Estimates, from a fitted model

For each compound: ML-estimated refraction index; ML-estimated volume modulus [GPa]; ML-estimated enthalpy of formation from the elements [eV per atom]
SrPdSe2O6 [C2/c, no. 15] = 1.85 40.4 -1.50
NH4ZnF3 = 1.46 31.3 -1.49
AgGdSi2O6 = 1.78 100 -2.89
AlBr = 2.35 18.9 -0.88
cesium strontium nickel fluoride Cs5SrNi4F15 = 1.50 41.0 -2.80
cesium praseodymium cadmium bromide Cs9PrCd3Br18 = 1.71 13.3 -1.87
Si2HgS5 = 2.27 19.6 -0.69
cesium gallium antimonide Cs3GaSb2 = 2.82 13.5 -0.55
iron palladium oxide Fe2Pd2O7 = 3.41 193 -0.98
P2RuO6F2 = 1.79 22.5 -2.12
Cd2K3P4SbSn2 = 3.28 33.9 -0.38
ScCsAs2O7 = 1.71 57 -2.24
BaSm2Rh2O7 = 2.50 147 -2.57
Zn2CuW0.98Mo0.02O6 = 2.18 144 -1.76
zirconium aluminum silver oxide ZrAlAgO4 = 2.00 142 -2.85
KCaAs2H5O9 = 1.57 38.6 -1.68
Nd2Ge4O11 = 1.89 139 -2.57
CaMg0.99Fe0.01SiS4 = 2.11 52 -1.57
Te2O3 = 2.30 47.9 -1.04
calcium cesium thulium bromide Ca0.93CsTm0.07Br3 = 1.69 17.5 -2.32
CaH14WO11 = 1.60 27.9 -1.37
thallium cadmium chloride TlCd5Cl11 = 1.83 23.1 -1.32
Li2ZnH4Cl4O2 = 1.58 21.0 -1.47